Machine-learning estimates, not calculations

crystal & space group & case & method & remark & result \\
\hline
YOF & R-3m & Si migration by the interstitial mechanism, rhombohedral, charge +2 & estimated r²SCAN & - & migration barrier 1.62 eV \\
zinc-blende InP & F-43m & P on In's site next to W on In's site & estimated HSE & - & pairing energy (> 0 is attractive) for (P$_\text{In}$-W$_\text{In}$)[+] from P$_\text{In}$[0] + W$_\text{In}$[+] 0.64 eV \\
tetragonal TiSrO$_3$ & I4/mcm & germanium-magnesium pair (Ge$_\text{Sr}$–Mg$_\text{Ti}$) & ML-estimated HSE & - & pairing energy (> 0 is attractive) for (Ge$_\text{Sr}$-Mg$_\text{Ti}$)[2-] from Ge$_\text{Sr}$[0] + Mg$_\text{Ti}$[2-] 0.15 eV \\
baddeleyite (ZrO$_2$) & - & lanthanum-oxygen pair (La$_\text{Zr}$–O$_\text{Zr}$) & ML-predicted HSE & shallow levels aren't counted & E$_{CBM}$ - E(2-/3-) 1.68 eV \\
beta-Si3N4 & P63/m & Ca on Si's site next to P on N's site & surrogate HSE & shallow levels aren't counted & E$_{CBM}$ - E(-/2-) 2.78 eV \\
monoclinic HfO$_2$ & P2$_1$/c & iron-nitrogen pair (Fe$_\text{Hf}$–N$_\text{i}$) & ML-predicted HSE & shallow levels aren't counted & E(+/0) - E$_{VBM}$ 2.26 eV \\
SiC & F$\bar{4}$3m & cobalt interstitial migration, 3C, 1+ charge state & estimated r²SCAN & - & migration barrier 2.74 eV \\
β-Ga$_2$O$_3$ & C2/m & lanthanum-zinc pair (La$_\text{Ga}$–Zn$_\text{Ga}$) & ML-HSE & shallow levels aren't counted & E$_{CBM}$ - E(0/-) 2.99 eV \\
ZnGaInO$_4$ & P2/m & germanium-tungsten pair (Ge$_\text{In}$–W$_\text{Ga}$), ordered alloy phase & ML-HSE & - & pairing energy (> 0 is attractive) for E$_F$ at the CBM -0.29 eV \\
GaSb & F-43m & Nb migration by the vacancy mechanism, zinc-blende, on Ga's site, paired with a vacancy of Ga, charge 0 & ML-estimated r²SCAN & - & migration barrier 1.78 eV \\
hexagonal GaN & - & fluorine-tantalum pair (F$_\text{N}$–Ta$_\text{Ga}$) & surrogate HSE & - & pairing energy (> 0 is attractive) for E$_F$ at the CBM 0.97 eV \\
zinc-blende Si$_{0.5}$Ge$_{0.5}$ & - & oxygen-vacancy pair (O$_\text{Ge}$–V$_\text{Si}$), ordered alloy phase & ML-predicted HSE & - & pairing energy (> 0 is attractive) for (O$_\text{Ge}$-V$_\text{Si}$)[2-] from O$_\text{Ge}$[0] + V$_\text{Si}$[2-] 2.51 eV \\
HfSiO4 & I41/amd & P on Si's site next to interstitial Be & ML-HSE & - & pairing energy (> 0 is attractive) for (P$_\text{Si}$-Be$_\text{i}$)[+] from P$_\text{Si}$[+] + Be$_\text{i}$[0] 1.07 eV \\
cubic GaP & - & beryllium-nitrogen pair (Be$_\text{Ga}$–N$_\text{P}$) & estimated HSE & - & pairing energy (> 0 is attractive) for (Be$_\text{Ga}$-N$_\text{P}$)[-] from Be$_\text{Ga}$[-] + N$_\text{P}$[0] 0.06 eV \\
wurtzite AlN & P63mc & interstitial Fe next to interstitial Fe & ML-estimated HSE & - & pairing energy (> 0 is attractive) for (Fe$_\text{i}$-Fe$_\text{i}$)[0] from Fe$_\text{i}$[0] + Fe$_\text{i}$[0] 0.51 eV \\
molybdenite (MoS$_2$) & P6$_3$/mmc & carbon-copper pair (C$_\text{S}$–Cu$_\text{Mo}$) & surrogate HSE & shallow levels aren't counted & E(0/-) - E$_{VBM}$ 0.44 eV \\
SiO$_2$ & P3$_2$21 & gold interstitial migration, α-quartz, neutral charge state & estimated HSE & - & migration barrier 0.3 eV \\
WSe$_2$ & P6$_3$/mmc & gallium interstitial migration, bulk 2H, 1+ charge state & ML-r²SCAN & - & migration barrier 1.41 eV \\
cubic GaAs & - & germanium-vacancy pair (Ge$_\text{Ga}$–V$_\text{Ga}$) & ML-estimated HSE & - & pairing energy (> 0 is attractive) for (Ge$_\text{Ga}$-V$_\text{Ga}$)[-] from Ge$_\text{Ga}$[+] + V$_\text{Ga}$[2-] 0.68 eV \\
diamond cubic Si & Fd-3m & S on Si's site next to interstitial Ni & surrogate HSE & shallow levels aren't counted & E(2+/+) - E$_{VBM}$ 0.39 eV \\
CuAu-type In$_{0.5}$Ga$_{0.5}$As & - & beryllium-manganese pair (Be$_\text{Ga}$–Mn$_\text{i}$), ordered alloy phase & ML-predicted HSE & - & pairing energy (> 0 is attractive) for (Be$_\text{Ga}$-Mn$_\text{i}$)[0] from Be$_\text{Ga}$[-] + Mn$_\text{i}$[+] 0.63 eV \\
C & Fd-3m & Sb migration by the vacancy mechanism, diamond-cubic, on C's site, paired with a vacancy of C, charge +1 & surrogate r²SCAN & - & migration barrier 10.63 eV \\
rock-salt MgO & - & carbon-lithium pair (C$_\text{O}$–Li$_\text{Mg}$) & ML-HSE & shallow levels aren't counted & E(-/2-) - E$_{VBM}$ 4.2 eV \\
sinoite (Si$_2$N$_2$O) & - & oxygen-sulfur pair (O$_\text{N}$–S$_\text{N}$) & ML-HSE & - & pairing energy (> 0 is attractive) for (O$_\text{N}$-S$_\text{N}$)[2+] from O$_\text{N}$[+] + S$_\text{N}$[+] -0.7 eV \\